Output of a DFT surrogate for real and hypothetical materials (not first-principles results):

Within ML-r2SCAN+rVV10, Ti8RbS16 (P-3m1, no. 164) is found to have a permittivity at 633 nm (ε1) of 5.3.
Within ML-DFT-r2SCAN, Mn4Ta5Ti (P4/mmm, no. 123) is found to have a permittivity at 633 nm (ε1) of 12.4.
ZnY4Se5 (I4/m, no. 87) was studied in ML-DFT-r2SCAN, where its permittivity at 633 nm (ε1) equals -2.1.
YTiSi8Pd3Ru3 (Cmcm) was studied in ML-DFT-r2SCAN, where its permittivity at 633 nm (ε1) equals 9.9.
Within ML-DFT-r2SCAN, Au4Ag2Cu3 (C2/m, no. 12) is found to have a permittivity at 633 nm (ε1) of -11.5.
Sn3GaPt4Y2 (P-4m2, no. 115) was studied in ML-DFT-r2SCAN, where its permittivity at 633 nm (ε1) equals -3.4.
Fe2LuGeC (Cmcm, no. 63) was studied in ML-DFT-r2SCAN, where its permittivity at 633 nm (ε1) equals 3.1.
PtAl36Zr2N21 (P3m1, no. 156) was studied in ML-DFT-r2SCAN, where its permittivity at 633 nm (ε1) equals 3.4.
Ca2BaScTe4 (P2/m) was studied in ML-r2SCAN+rVV10, where its permittivity at 633 nm (ε1) equals 6.1.
Within ML-DFT-r2SCAN, Ni3Lu2Ca (P4/mmm, no. 123) is found to have a permittivity at 633 nm (ε1) of -4.9.
Within ML-DFT-r2SCAN, PdRh3La6 (R3, no. 146) is found to have a permittivity at 633 nm (ε1) of 1.3.
AuHf8Ge3Te4 (R-3m, no. 166) was studied in ML-r2SCAN+rVV10, where its permittivity at 633 nm (ε1) equals 4.7.
GaIn3Ba4 (P4/mmm, no. 123) was studied in ML-DFT-r2SCAN, where its permittivity at 633 nm (ε1) equals -8.1.
Within ML-DFT-r2SCAN, Ga3CuSr (Cmcm, no. 63) is found to have a permittivity at 633 nm (ε1) of -8.3.
SrGe3Pt16W3 (P-31m, no. 162) was studied in ML-DFT-r2SCAN, where its permittivity at 633 nm (ε1) equals 6.1.
Within ML-DFT-r2SCAN, Pd2TaPtSr (I-4m2, no. 119) is found to have a permittivity at 633 nm (ε1) of 4.8.
Within ML-DFT-r2SCAN, In7Zn4La3 (C2/m, no. 12) is found to have a permittivity at 633 nm (ε1) of -5.7.
Within ML-r2SCAN+rVV10, Ba4Ag3Ga (Pmm2) is found to have a permittivity at 633 nm (ε1) of -4.8.
Within ML-DFT-r2SCAN, Al2IrOs3Ta2 (Pn-3m, no. 224) is found to have a permittivity at 633 nm (ε1) of 22.3.
Au4ZrMg2Y (P4/mmm, no. 123) was studied in ML-DFT-r2SCAN, where its permittivity at 633 nm (ε1) equals -4.2.
NbRuSn (F-43m) was studied in ML-DFT-r2SCAN, where its permittivity at 633 nm (ε1) equals 20.7.
MoNiN2 (R3m, no. 160) was studied in ML-DFT-r2SCAN, where its permittivity at 633 nm (ε1) equals 12.7.
Zr4GeAsTe2 (P2/m) was studied in ML-r2SCAN+rVV10, where its permittivity at 633 nm (ε1) equals 5.0.
Co5Lu5Si8B12 (Pmmm, no. 47) was studied in ML-DFT-r2SCAN, where its permittivity at 633 nm (ε1) equals 6.8.